Machine-learning estimates, not calculations

{"formula": "A-lanthana", "case": "complex formed by a B atom occupying a La lattice site and a Mn atom occupying a La lattice site", "xc": "ML-predicted DFT-HSE06", "remark": "shallow levels aren't counted", "transition level above valence band (-2/-4) [eV]": 4.75}
{"formula": "IGZO", "sg": "P2/m", "case": "complex formed by a Fe atom occupying a Zn lattice site and a La atom occupying an In lattice site, ordered alloy structure", "xc": "estimated DFT-HSE06", "remark": "shallow levels aren't counted", "transition level above valence band (+2/+1) [eV]": 0.13}
{"formula": "monoclinic ZrO2", "sg": "P21/c", "case": "Be on Zr's site next to interstitial K", "xc": "ML-estimated DFT-HSE06", "binding energy (positive if they attract) (Be_Zr(0) + K_i(+1) → Be_Zr–K_i(+1)) [eV]": 1.21}
{"formula": "rhombohedral LaAlO3", "sg": "R-3c", "case": "P on Al's site next to Zr on Al's site", "xc": "surrogate DFT-HSE06", "binding energy (positive if they attract) (between neutral defects) [eV]": 0.48}
{"formula": "h-boron nitride", "sg": "P6_3/mmc", "case": "complex formed by a La atom occupying a B lattice site and Cl in an interstitial position", "xc": "estimated DFT-HSE06", "remark": "shallow levels aren't counted", "transition level above valence band (0/-1) [eV]": 3.42}
{"formula": "monoclinic HfO2", "sg": "P21/c", "case": "Sr on Hf's site next to interstitial Cr", "xc": "ML-predicted DFT-HSE06", "binding energy (positive if they attract) (Sr_Hf(-2) + Cr_i(0) → Sr_Hf–Cr_i(-2)) [eV]": 0.39}
{"formula": "α-quartz GeO2", "sg": "P3121", "case": "Se on O's site next to Sn on Ge's site", "xc": "surrogate DFT-HSE06", "binding energy (positive if they attract) (Se_O(+2) + Sn_Ge(+1) → Se_O–Sn_Ge(+3)) [eV]": 0.61}
{"formula": "Si2N2O", "sg": "Cmc21", "case": "Cl on N's site next to interstitial Cr", "xc": "ML-estimated DFT-HSE06", "binding energy (positive if they attract) (between neutral defects) [eV]": 1.11}
{"formula": "ordered Hf0.5Zr0.5O2", "sg": "Pc", "case": "complex formed by a Ba atom occupying a Zr lattice site and a S atom occupying an O lattice site, ordered alloy structure", "xc": "ML-DFT-HSE06", "remark": "shallow levels aren't counted", "transition level above valence band (+2/0) [eV]": 2.07}
{"formula": "alpha-gallium(III) nitride", "case": "complex formed by a C atom occupying a Ga lattice site and C in an interstitial position", "xc": "ML-DFT-HSE06", "remark": "shallow levels aren't counted", "transition level above valence band (+3/+2) [eV]": 1.04}
{"formula": "silicon-I", "case": "complex formed by Be in an interstitial position and Mn in an interstitial position", "xc": "ML-predicted DFT-HSE06", "remark": "shallow levels aren't counted", "transition level above valence band (+2/+1) [eV]": 0.13}
{"formula": "zinc telluride", "sg": "F-43m", "case": "interstitial Fe (Fe_{i}) diffusion, zinc-blende, +3 charge state", "xc": "surrogate DFT-HSE06", "migration barrier [eV]": 0.93}
{"formula": "4H-silicon carbide", "sg": "P6_3mc", "case": "complex formed by an Al atom occupying a C lattice site and an Al atom occupying a Si lattice site", "xc": "ML-DFT-HSE06", "binding energy (positive if they attract) (Al_C(+1) + Al_Si(-1) → Al_C–Al_Si(0)) [eV]": 1.03}
{"formula": "zinc-blende ZnSe", "case": "complex formed by an Y atom occupying a Zn lattice site and an Y atom occupying a Zn lattice site", "xc": "ML-predicted DFT-HSE06", "remark": "shallow levels aren't counted", "transition level above valence band (+2/+1) [eV]": 2.3}
{"formula": "bixbyite indium(III) oxide", "sg": "Ia-3", "case": "complex formed by a Re atom occupying an In lattice site and a W atom occupying an In lattice site", "xc": "estimated DFT-HSE06", "remark": "shallow levels aren't counted", "transition level above valence band (+6/+4) [eV]": 1.22}
{"formula": "molybdenum disulphide", "sg": "P6_3/mmc", "case": "interstitial Ba (Ba_{i}) diffusion, bulk 2H, +2 charge state", "xc": "estimated DFT-HSE06", "migration barrier [eV]": 1.39}